- trigonal PbAs$_2$Se$_6$ [P-31m]: ML-r2SCAN+rVV10 formation energy -0.1 eV per atom
- cubic hafnium(III) nitride (HfN) [Fm-3m]: ML-r2SCAN, quasi-harmonic to first order mean linear thermal expansion at 300 K by r2SCAN 7 10⁻⁶/K
- monoclinic Bi$_3$SbS$_6$ [P2$_1$/m], neutral vacancy on the sulfur sublattice, S-rich chemical potentials: ML-DFT-r2SCAN formation energy 1.4 eV
- junction between β-Al$_{0.25}$In$_{0.5}$Ga$_{1.25}$O$_3$ and β-Al$_{1.25}$In$_{0.25}$Ga$_{0.5}$O$_3$ on a (−201) β-Ga$_2$O$_3$ substrate: an ML model of a dielectric-dependent hybrid with spin–orbit coupling (remark: this method failed a lab check) electron barrier from the first layer into the second 0.8 eV
- amorphous B2S3 on InP: ML-r2SCAN with hybrid band edges (remark: a learned potential made the glass; this method failed a lab check) electron barrier 2.7 eV
- monoclinic Sr$_4$GeN$_4$ [C2/c], tellurium-for-germanium substitution: an ML model of the study of a defect (r2SCAN, against HSE06's band edges) (remark: further charges may be stable) defect's formation energy in mid-gap, under the growth that favours it 2.8 eV
- monoclinic Li$_4$Si$_3$GeO$_{10}$ [C2/m], temperature: 300: ML-DFT-r2SCAN mean lattice thermal conductivity with one isotope of each element at 300 K by the Boltzmann equation in r2SCAN 6 W/(m K)
- monolayer PbI2 on TaN(110): ML-r2SCAN+rVV10 with HSE06 band edges (remark: this method failed a lab check) electron barrier 1.0 eV
- monoclinic Ta$_2$AlCuW$_2$O$_{14}$ [P2$_1$/c]: ML-DFT-r2SCAN electronic permittivity 6.1
- TaPt$_2$/cadmium selenide (0001) contact: ML-DFT-r2SCAN interface energy 1.2 J/m²
- tetragonal Li$_2$CeCoO$_4$ [I-42m]: ML-r2SCAN and HSE06 static dielectric constant 20
- Cs2PdF6 [Fm-3m]: ML-r2SCAN+rVV10 estimated band gap 3.0 eV
- molybdenum disulfide monolayer in contact with tungsten disilicide (110): ML-r2SCAN+rVV10 with HSE06 band edges (remark: this method failed a lab check) electron barrier 0.5 eV
- Hf2Au6Zn [C2/m]: ML-DFT-r2SCAN shear modulus 39 GPa
- Ca3Al2Ge4 [C2/m], neutral Al vacancy, Al-rich: ML-DFT-r2SCAN formation energy 1.3 eV
- 56.2Ta$_2$O$_5$–32.8SiO$_2$–10.9PbO glass (mol%): ML-r2SCAN with HSE06's shift (remark: a learned potential made the glass; this method failed a lab check) estimated Tauc gap 4.7 eV